Machine-learning estimates, not calculations

{"compound": "Os(0001) deposited on MnP-structured NiSi(011)", "method": "estimated r²SCAN+rVV10", "remark": "this method has passed no lab check, and failed one on pairs that react", "work of separation (WoS) [J m-2]": 4.29}
{"compound": "trigonal Se(10-10) covered by orthorhombic SrCO3(001)", "method": "estimated r²SCAN+rVV10", "work of interfacial separation [J m-2]": 0.33}
{"compound": "R-3m KErTe2(11-20) on P-3m1 AgScSe2(10-10)", "method": "estimated r²SCAN+rVV10", "work of interfacial separation [J m-2]": 0.75}
{"compound": "tetragonal Ir3Si(110) covered by cubic Th(111)", "method": "estimated r²SCAN+rVV10", "work of interfacial separation [J m-2]": 5.24}
{"compound": "monoclinic ScNbO4(110) covered by cubic LaAlO3(110)", "method": "estimated r²SCAN+rVV10", "work of interfacial separation [J m-2]": 2.04}
{"compound": "orthorhombic Te2SO7(010) covered by cubic RuAl(110)", "method": "estimated r²SCAN+rVV10", "remark": "this method failed a lab check: work of separation", "work of interfacial separation [J m-2]": 0.53}
{"compound": "cubic Tl2PtCl6(100) covered by SiO2(001) (I-42d)", "method": "estimated r²SCAN+rVV10", "work of interfacial separation [J m-2]": 1.12}
{"compound": "cubic ZnTe(110) covered by hexagonal NbSe2(0001)", "method": "estimated r²SCAN+rVV10", "remark": "this method failed a lab check: work of separation", "work of interfacial separation [J m-2]": 0.25}
{"compound": "P63/m Ba4Ta2O9(0001) on Fm-3m HfO2(111)", "method": "estimated r²SCAN+rVV10", "work of interfacial separation [J m-2]": 0.39}
{"compound": "cubic NdS(100) covered by cubic Ir(111)", "method": "estimated r²SCAN+rVV10", "work of interfacial separation [J m-2]": 2.76}
{"compound": "cubic ZrW2(110) covered by cubic Nb(110)", "method": "estimated r²SCAN+rVV10", "work of interfacial separation [J m-2]": 4.58}
{"compound": "I4/mcm TlInTe2(211) on P212121 BaSiO3(001)", "method": "estimated r²SCAN+rVV10", "work of interfacial separation [J m-2]": 0.61}
{"compound": "tetragonal CaGeN2(001) covered by hexagonal Nb2GaC(0001)", "method": "estimated r²SCAN+rVV10", "remark": "this method failed a lab check: work of separation", "work of interfacial separation [J m-2]": 3.34}
{"compound": "tetragonal LaOCl(001) covered by cubic NaBr(110)", "method": "estimated r²SCAN+rVV10", "work of interfacial separation [J m-2]": 0.32}
{"compound": "Ni(111) deposited on O-terminated delafossite-structured PtCoO2(0001)", "method": "estimated r²SCAN+rVV10", "remark": "this method has passed no lab check, and failed one on pairs that react", "work of separation (WoS) [J m-2]": 3.73}
{"compound": "P-62m TaN(10-10) on Im-3m V(110)", "method": "estimated r²SCAN+rVV10", "work of interfacial separation [J m-2]": 5.25}